Surrogate-model predictions (not simulated directly).

Compound  Space group  Theory  Remark  Result
Nb2Si2BN3O6  P3  ML-HSE06 hybrid DFT  -  predicted energy band gap 3.15 eV
K3SrGa4Ir4O24  P312  ML-r2SCAN meta-GGA  -  heat of formation -1.30 eV atom⁻¹
NaI(100) on top of PbS(100)  -  ML-r2SCAN+rVV10 with HSE06 band edges  -  ΔEv (NaI relative to PbS) -1.67 eV
PdCoO2(0001) on top of cubic CuI(110)  -  ML-r2SCAN+rVV10 with HSE06 band edges  this method failed a lab check  ΦBn 1.41 eV